| crystal | space group | system | functional | remark | result |
|---|---|---|---|---|---|
| amorphous Ta84K16 oxide | - | - | ML-r2SCAN+rVV10 | a learned potential made the glass | ΔE$_{form}$ -2.99 eV/atom |
| O6 Sc3 V1 | R$\bar{3}$, #148 | - | ML-PBEsol+U | without LO-TO splitting | highest Γ-point phonon frequency 680 cm⁻¹ |
| amorphous Si76Mn19B5 oxide | - | - | ML-r2SCAN+rVV10 | a learned potential made the glass | mass density (ρ) 2.62 g/cc |
| Gd3YBr4O4 | P213 | (100) surface | ML-r2SCAN+D4 | - | specific surface energy 0.64 J m⁻² |
| SiAsSbSe glass (atomic ratio Si:As:Sb:Se = 8:6:18:68) | - | - | ML-HSE06 | a learned potential made the glass | estimated E$_{g}$ excluding tail states 1.98 eV |
| Ta$_{20.5}$Sr$_{14.2}$O$_{65.3}$ glass | - | - | ML-r2SCAN with HSE06's shift | a learned potential made the glass; this method failed a lab check | estimated Tauc bandgap E$_{g}$ 5.08 eV |
| P-31c Ti6O(0001) on Fddd RuGa2(001) | - | - | ML-r2SCAN+rVV10 with HSE06 band edges | this method failed a lab check | E$_{c}$ − E$_{F}$ at the interface 0.78 eV |
| Mn1 Ru1 | Pm$\bar{3}$m, #221 | - | ML-r2SCAN | - | mean linear CTE at 300 K 9.3 10⁻⁶/K |
| AgScO$_{2}$ (0001)/Ta$_{3}$N$_{5}$ (001) junction | - | - | ML-r2SCAN+rVV10 with HSE06 band edges | - | VBM of AgScO$_{2}$ relative to Ta$_{3}$N$_{5}$ -0.34 eV |
| Ge1 La1 Rh1(001) | P4/nmm, #129 | - | ML-r2SCAN | - | vacuum work function 2.17 eV |
| B1 Li16 Sc8 Te32 Y7 | Cm, #8 | - | ML-HSEsol | - | estimated VBM–CBM gap 1.35 eV |
| crystalline NbPt on Al$_{2}$O$_{3}$ | - | - | ML-r2SCAN | a learned potential made the glass | unrelaxed interfacial separation energy per unit area 2.91 J m⁻² |
| Mg3BeHg3S7 | P-1 | - | ML-r2SCANh | - | electronic dielectric constant 5.26 |
| Ce2 Mo1 Si2(20$\bar{1}$) | C2/m, #12 | - | ML-r2SCAN | - | vacuum work function 2.43 eV |
| Ga2 Li3 O6 Tl1 | Pmc2$_{1}$, #26 | single Ga ↔ Li site swap, charge: 0 | ML-r2SCAN | - | E$_{f}$ (close antisite pair) 1.01 eV |
| C7 Ca14 Co14 Ge15 Ni3 | C2/m, #12 | - | ML-r2SCAN | - | bulk elastic modulus 88 GPa |
| HgZnS2 | Pna21 | Cl on S's site, in the growth that favours it most | ML-r2SCAN+rVV10 with HSE06 band edges | further charges may be stable | E$_{form}$ (E$_{F}$ at midgap) 0.16 eV |
| Au2 Ca1 Zn3 | P222, #16 | - | ML-r2SCAN | - | ρ(300 K) 20.9 μΩ·cm |
| Mg1 O6 V2 | C2/m, #12 | H at an interstitial site | ML-HSE06 | further charges may be stable | donor level (1+/0) above E$_{v}$ 2.39 eV |
| LiCaSb | Pnma | - | ML-r2SCAN | - | bulk elastic modulus 39.7 GPa |
| monolayer α-In2Se3 (octahedral In down) on CoSi2(111) | - | - | ML-r2SCAN+rVV10 | - | unrelaxed separation energy per unit area 1.21 J m⁻² |
| amorphous SiO$_{2}$/HfO$_{2}$ with a dipole layer of Pa oxide | - | - | ML-r2SCAN | a learned potential made the glass; this method failed a lab check; the HfO2 is largely crystalline | threshold voltage shift -0.213 V |
| NaTlTi2O6 | P21/m | - | ML-PBE0 | without LO-TO splitting | highest Γ-point phonon frequency 832 cm⁻¹ |
| Al3 Cu2 Mn2 | Cmmm, #65 | - | ML-r2SCAN | - | formation energy from the elements -0.23 eV/atom |